About these data: all values are estimated by a machine-learned model of the named method and are neither calculated nor measured. Some random noise has been added.

The segregation energy per atom (most stable interface position minus a position inside the semiconductor) that surrogate r²SCAN assigns to an extra Cu atom between lattice sites at the interface that SiGe(100) forms with TiNi2Ga (remark: an idealized interface) is -1.77 eV.
Modelling the Mg_Ge substitutional defect placed at the Pd2Ge (Fe2P type)-on-Ge(111) interface (remark: an idealized interface) with surrogate r²SCAN, one finds that the best-site segregation energy (interface minus semiconductor interior) is -1.7 eV.
Result for the Sc interstitial located at the Si(110)/V3Ge (relaxed from COD 1538974) boundary (remark: an idealized interface), surrogate r²SCAN level, segregation energy (final minus initial energy as the dopant leaves the semiconductor interior for the best interface site): -2.1 eV.
Result for an extra Al atom between lattice sites sitting between the TiSb film and the Si(100) surface (remark: an idealized interface), surrogate r²SCAN level, bulk-to-interface segregation energy: about -2.64 eV.
For the Ga-on-Ge substitution at the interface that Ge(110) forms with WSi2 (remark: an idealized interface), we find the surrogate r²SCAN interface segregation energy to be -0.8 eV.
The surrogate r²SCAN data give the solute segregation energy (energy with the dopant at its preferred interface site less that with it in the semiconductor) for interstitial Ag at the interface of Si(110) with an overlayer of Cd (remark: an idealized interface) as -2.2 eV.
